Estimated by a model fitted to DFT

Compound  Theory  Remark  Work of separation [J/m2]
Pm-3m NiAl(111) on Fd-3m Si(111)  ML-estimated r²SCAN+rVV10  this method failed a lab check: work of separation  3.92
TiW(111) [Fd-3m] [bcc (111)]/Sb2Se3(100) [Pnma] junction  ML-estimated r²SCAN+rVV10  this method failed a lab check: work of separation  3.11
I4/mmm K2MgH4(001) on I41/amd BaCu2O2(001)  ML-estimated r²SCAN+rVV10  -  1.18
R-3m KSmS2(10-14) on I-42d CdSnAs2(110)  ML-estimated r²SCAN+rVV10  -  0.49
CuI(110) [F-43m]/BaMg2Sb2(0001) [P-3m1] junction  ML-estimated r²SCAN+rVV10  -  0.53
Sc(0001)/LaAlO3(10−10)  ML-estimated r²SCAN+rVV10  this method failed a lab check: a work of adhesion's change between two substrates  2.59
Fm-3m Ac(111) on P63/mcm Sc5Si3(0001)  ML-estimated r²SCAN+rVV10  -  2
LuRh2(110) [Fd-3m]/Rh(100) [Fm-3m] junction  ML-estimated r²SCAN+rVV10  -  4.18
Mg(0001) [P6_3/mmc]/CsN3(100) [I4/mcm] junction  ML-estimated r²SCAN+rVV10  this method failed a lab check: work of separation  0.43
Cr2AlC(0001) [P6_3/mmc]/Tl2O(0001) [R-3m] junction  ML-estimated r²SCAN+rVV10  this method failed a lab check: work of separation  1.84
Sr(10-10) [P6_3/mmc]/Ca3BN3(110) [P4/mmm] junction  ML-estimated r²SCAN+rVV10  this method failed a lab check: work of separation  0.76
Im-3m W(100) on P-3m1 CaZn2As2(10-11)  ML-estimated r²SCAN+rVV10  this method failed a lab check: work of separation  2.28
Ta2C(10-10) [P-3m1]/Li2Se(110) [Fm-3m] junction  ML-estimated r²SCAN+rVV10  this method failed a lab check: work of separation  1.44
CoGe2(110) [Cmce]/Cr3Si(111) [Pm-3n] junction  ML-estimated r²SCAN+rVV10  -  4.68
WSi2(001) [I4/mmm]/Y2C(0001) [R-3m] junction  ML-estimated r²SCAN+rVV10  -  3.76
HoHg(110) [Pm-3m]/IrF3(01-12) [R-3c] junction  ML-estimated r²SCAN+rVV10  this method failed a lab check: work of separation  3.69